| Formula | Space group | System | Theory | Remark | Result |
|---|---|---|---|---|---|
| TaIr3/CdSe (10-10) Schottky contact | - | - | ML-r2SCAN with HSE06 band edges | this method failed a lab check | electron barrier -0.08 eV |
| Zr2Pd/InGaP2 (001) Schottky contact | - | - | ML-DFT-r2SCAN | - | interface energy -0.92 J/m² |
| FO4Sr2V | C2/m | - | ML-DFT-r2SCAN | - | mean electron effective mass 5.0 electron masses |
| C5H8Cl3MnNO | P21/c | - | ML-r2SCAN+rVV10 | - | shear modulus 7.9 GPa |
| GeMnPd | Cmcm | (0 1 0) surface | an ML model of the study of adsorption in HSE06+D4 (starting from r2SCAN's structures) | - | adsorption energy of O by HSE06+D4 0.67 eV |
| LiAlP2S6 bilayer | - | - | ML-r2SCAN+rVV10 | this method failed a lab check | work of separation 0.230 J/m² |
| walstromite (BaCa2O9Si3) | - | Mg_Ca | ML-r2SCAN with HSE06 band edges | further charges may be stable | transition level above valence band (+1/0) 1.07 eV |
| beryllium polonide | P63mc | O_i | an ML model of the study of a defect (r2SCAN, against HSE06's band edges) | further charges may be stable | defect's formation energy in mid-gap, under the growth that favours it 2.72 eV |
| Cd3Hg2S2Se4Te | P3m1 | - | ML-r2SCAN+rVV10 | - | shear modulus 12.3 GPa |
| Ba3Mo2O9 | C2/c | - | ML-DFT-HSE06 | - | static dielectric constant 33.5 |
| Ga5Ir2Sr5 | C2/m | - | ML-DFT-r2SCAN | - | formation energy -0.45 eV per atom |
| CGaGeTi2 | Pnma | - | ML-DFT-r2SCAN | - | shear modulus 89 GPa |
| TiO2-doped Ta2O5 glass (19.8 mol% TiO2) | - | - | ML-DFT-r2SCAN | a learned potential made the glass | static dielectric constant 20.1 |
| Mg7ZnNi2O10 | Cm | (001) surface | ML-r2SCAN+U | - | surface energy 1.13 J/m² |
| BeCa3S4 | I-42m | (1 0 2) surface, from the bulk band edges | ML-DFT-r2SCAN | - | ionization potential 5.22 eV |
| HfO2-Al2O3-ZrO2 glass (molar ratio 72.7:13.6:13.6) | - | - | ML-r2SCAN+rVV10 | a learned potential made the glass | formation energy -3.62 eV/atom |
| BaNiGaAl2 | P4/nmm | - | ML-DFT-r2SCAN | - | estimated band gap 0.00 eV |
| BaCa5Zn2Fe19P12 | R-3m | (0001) surface | ML-RPBE | - | adsorption energy of H by RPBE -0.50 eV |
| single-layer ZrS3/Tl (10-10) interface | - | - | ML-r2SCAN+rVV10 | - | unrelaxed work of separation 0.43 J/m² |
| CsTl2In3Te2Se4 | I4/mcm | (100) surface | ML-r2SCAN+rVV10 | - | surface energy 0.28 J/m² |
| S dissolved in Pt at 800 K | - | - | ML-DFT-r2SCAN | - | free energy of segregation to grain boundaries -1.16 eV |
| ordered Cd0.25Zn0.75O | P-43m | - | ML-r2SCAN+rVV10 | - | mean lattice thermal conductivity with one isotope of each element at 300 K by the Boltzmann equation in r2SCAN 16.8 W/(m K) |
| N10O3Si9 | P63/m | - | ML-DFT-HSE06 | - | estimated band gap 6.18 eV |
| amorphous SiO2–HfO2 dielectric stack incorporating an interlayer of zirconium oxide | - | - | ML-DFT-r2SCAN | a learned potential made the glass; this method failed a lab check; the HfO2 is largely crystalline | threshold shift -0.091 V |
| NaO4RhZr | P21/m | temperature: 300 | ML-DFT-r2SCAN | - | mean lattice thermal conductivity with one isotope of each element at 300 K by the Boltzmann equation in r2SCAN 7.7 W/(m K) |
| Cu(111) on TiO2(001) (brookite structure) | - | - | ML-r2SCAN+rVV10 with HSE06 band edges | - | electron barrier 0.55 eV |
| AlHf5Pb2 | I4/mcm | - | ML-DFT-r2SCAN | - | bulk modulus 115 GPa |
| ordered Sr1.2Ca0.8O3 | I-43m | - | ML-HSEsol | - | estimated band gap 4.71 eV |
| Nb3Si | I-4 | (110) surface | ML-DFT-r2SCAN | - | adsorption energy of O by r2SCAN -2.46 eV |
| AgInSSe | P3m1 | - | ML-DFT-r2SCAN | - | bulk modulus 59 GPa |
| Ta2O5/Al2O3-doped HfO2 glass (5.3 mol% Ta2O5 and 1.6 mol% Al2O3) | - | - | ML-r2SCAN+rVV10 | a learned potential made the glass | density 9.26 g/cm³ |
| PbSnO3/Ba0.5Sr0.5ZrO3 interface, strained to SrZr0.5Sn0.5O3 (001) | - | - | an ML model of a dielectric-dependent hybrid + spin-orbit coupling | this method failed a lab check | electron barrier from the first layer into the second 1.63 eV |